Estimates from a network trained on simulations

compound  theory  interfacial energy [J m⁻²]
GaAs(100) covered by GdSi  ML-r²SCAN  -0.59
AlGaN2(10-10) covered by HfNi2Ga  ML-r²SCAN  0.76
O-terminated diamond(100) covered by Hf2Cu  ML-r²SCAN  -5.74
SiGe(100) covered by Pt3Zn  ML-r²SCAN  -1.29
O-terminated diamond(111) covered by TiCu  ML-r²SCAN  -6.63
Si(111) covered by AuAl2  ML-r²SCAN  0.89
AuCu3 on GaSb(001)  ML-r²SCAN  0.75
ZnSe(001) covered by VP4  ML-r²SCAN  1.11
CdSe(10-10) covered by MoIr3  ML-r²SCAN  1.67
3C-SiC(110) covered by ZrBi  ML-r²SCAN  1.78
InAlAs2(110) covered by RhSi  ML-r²SCAN  1.15
Sc3RuC4 on BeTe(110)  ML-r²SCAN  -0.18
CdZnTe2(001) covered by Sc3CoC4  ML-r²SCAN  -0.22
InAlP2(110) covered by α-FeSi2  ML-r²SCAN  1.76
ZnTe(110) covered by AuSn  ML-r²SCAN  0.63
AlN(000-1) covered by Nb3Pt  ML-r²SCAN  2.32